Surrogate-model predictions for possibly hypothetical materials:

[ML-r²SCAN] SrLaCuS3 in Pnma: electronic contribution to the dielectric constant from r2SCAN = 6.24
[ML-r²SCAN+U+rVV10 and HSE06] Ca₄Co₂F₁₆PbSr in C2/m: high-frequency dielectric constant = 2.36
[ML-r²SCAN] rubidium fluosilicate in Fm3̄m: high-frequency dielectric constant = 1.89
[ML-HSE06] CsLiS₂Zn in I4̄m2: high-frequency dielectric constant = 4.12
[ML-r²SCANh] CrSiO3 in C2/c: high-frequency dielectric constant = 3.24
[ML-r²SCAN and r²SCAN+rVV10] PtS₄Sc₂ in P2₁/c: high-frequency dielectric constant = 9.8
[ML-r²SCAN] CaZnHf2O6 in C2/c: electronic contribution to the dielectric constant from r2SCAN = 3.69
[ML-r²SCAN] Na2GeO3 in Cmc21: high-frequency dielectric constant = 2.60
[ML-r²SCAN] AsLi₁₆N₃Te₂ in I4₁md: electronic contribution to the dielectric constant from r2SCAN = 5.63
[ML-HSE06] Cl₅NbSTl₂ in I4mm: high-frequency dielectric constant = 4.33
[ML-HSE06] Mg₄O₉V₂ in I4̄3m: high-frequency dielectric constant = 3.44
[ML-r²SCAN0] Ge₄O₉Rb₂ in P6₃/m: high-frequency dielectric constant = 2.80